Q: What does ML-r²SCAN give for tetragonal B(HCO₂)₃ [I4̄, no. 82]?
A: The highest shear-mode piezoelectric charge coefficient is 13 pC/N.

Task: estimate the ML-r²SCAN result for monoclinic Mg₂ZnGa₂Cu₃ [P2₁/m, no. 11].
Answer: solar absorptance of an opaque sample 26 %

Q: What does ML-r²SCAN give for tetragonal CuV₂Ir [P4/mmm, no. 123]?
A: The visible light transmittance of a 10 nm film is 14 %.

Q: What does ML-r²SCAN give for monoclinic Cd₂OS [Cm, no. 8]?
A: The second-order elastic constant C12 is 60 GPa.